Estimates, from a fitted model

Columns: ML-estimated band gap [eV]; ML-estimated enthalpy of formation ΔH_f [eV/atom]
hexagonal Na₂I (P6₃/mmc, hexagonal) 2.30 -0.96
NdTmS₃ 2.26 -2.35
ZnY₂S₄ 2.78 -1.99
C₂H₂O₆Sr 6.68 -1.84
Ce₄AlBS₉ 2.29 -1.98
BiTeRu 0.17 -0.18
AlSe₀.₅₈S₀.₄₂ 2.39 -1.07
PAg(ClO₄)₂ 4.18 -0.47